1. SrGe(PO4)2 in C2/c: ML-r2SCAN+SOC r²SCAN energy gap with spin-orbit interaction 5.3 eV
2. Fr6Na3Zn4H17 in P-3m1: ML-r2SCAN+SOC r²SCAN energy gap with spin-orbit interaction 3.6 eV
3. LaTeO4F in C2/m: ML-r2SCAN+SOC r²SCAN energy gap with spin-orbit interaction 3.8 eV
4. SrFeCoO3 in Cmcm: ML-r2SCAN+SOC r²SCAN energy gap with spin-orbit interaction 0.7 eV
5. AgBiMo2O8 in I-4m2: ML-r2SCAN+SOC r²SCAN energy gap with spin-orbit interaction 2.1 eV
6. C8H7N9O8 in P-1: ML-r2SCAN+SOC r²SCAN energy gap with spin-orbit interaction 2.0 eV
7. C16H9ClO4 in C2: ML-r2SCAN+SOC r²SCAN energy gap with spin-orbit interaction 2.6 eV
8. Sr2TaO3N in P-1: ML-r2SCAN+SOC r²SCAN energy gap with spin-orbit interaction 2.2 eV
9. Sr(OH)Br in Pnma: ML-r2SCAN+SOC r²SCAN energy gap with spin-orbit interaction 5.0 eV
10. Ga2GeBr8 in C2/m: ML-r2SCAN+SOC r²SCAN energy gap with spin-orbit interaction 2.9 eV
11. C10H10Cl2N2OS in P-1: ML-r2SCAN+SOC r²SCAN energy gap with spin-orbit interaction 3.2 eV
12. Rb3TlCa2F8 in P-3m1: ML-r2SCAN+SOC r²SCAN energy gap with spin-orbit interaction 4.7 eV
13. SrBeO2 in I-42d: ML-r2SCAN+SOC r²SCAN energy gap with spin-orbit interaction 4.9 eV
14. Na2LiBe2H7 in P-421m: ML-r2SCAN+SOC r²SCAN energy gap with spin-orbit interaction 5.3 eV
15. RhBO3 in Pna21: ML-r2SCAN+SOC r²SCAN energy gap with spin-orbit interaction 1.4 eV
16. C10H16Br2S4 in P21: ML-r2SCAN+SOC r²SCAN energy gap with spin-orbit interaction 3.2 eV
17. NaB6C6N12H30I in R-3: ML-r2SCAN+SOC r²SCAN energy gap with spin-orbit interaction 4.5 eV
18. SrMg2As2 in P-3m1: ML-r2SCAN+SOC r²SCAN energy gap with spin-orbit interaction 1.6 eV
19. Ge24H42Br2N2S2Si2 in P-1: ML-r2SCAN+SOC r²SCAN energy gap with spin-orbit interaction 2.2 eV
20. Pr3Si6N11 in P4bm: ML-r2SCAN+SOC (remark: 4f levels left out) r²SCAN energy gap with spin-orbit interaction 3.3 eV
21. SrBiO2Br in Cmcm: ML-r2SCAN+SOC r²SCAN energy gap with spin-orbit interaction 3.5 eV
22. Sc4Si9Bi2O27 in P-1: ML-r2SCAN+SOC r²SCAN energy gap with spin-orbit interaction 3.9 eV
23. C12H10Na2Al4O10 in P21/m: ML-r2SCAN+SOC r²SCAN energy gap with spin-orbit interaction 3.8 eV
24. C12H2F8N2 in P21/c: ML-r2SCAN+SOC r²SCAN energy gap with spin-orbit interaction 2.1 eV